Estimates from a network trained on simulations for materials that may not exist (not first-principles results).

ML-r2SCAN+rVV10 run on a-Si–Zr–B–O (18 at.% Si, 11.9 at.% Zr, 4.1 at.% B and 66 at.% O) (remark: a learned potential made the glass) finished: E = 71 GPa